A fitted model's guesses for real and hypothetical materials:

* In₃ScSe₆ (001) (space group Pm): ML-r²SCAN+rVV10 VBM depth below vacuum 6.2 eV
* AlGaSrSe₄ (100) (space group P4/nbm): ML-DFT (r2SCAN) VBM depth below vacuum 6.4 eV
* MoSb₆O₁₂ (101̄1) (space group R3̄): ML-DFT (r2SCAN) VBM depth below vacuum 5.8 eV
* Zn₃BaO₄ (010) (space group Pmn2₁): ML-r²SCAN+rVV10 VBM depth below vacuum 4.8 eV
* BeRb₂O₂ (011) (space group P2₁/c): ML-DFT (r2SCAN) VBM depth below vacuum 2.6 eV
* OsCuSbTeP₂ (111) (space group P2₁): ML-r²SCAN+rVV10 VBM depth below vacuum 4.9 eV
* ZnCa₂P₂ (101̄2) (space group P312): ML-DFT (r2SCAN) VBM depth below vacuum 3.6 eV
* Fe₂O₃ (100) (space group C2/m): ML-r²SCAN+rVV10 VBM depth below vacuum 6.0 eV